## triclinic NaCdGeAs2 (P-1), (001) facet, from the bulk band edges
ML-r²SCAN results
ionization energy: 3.44 eV

## orthorhombic Li3POS3 (Cmc2_1), (110) facet, from the bulk band edges
ML-r²SCAN results
ionization energy: 6.21 eV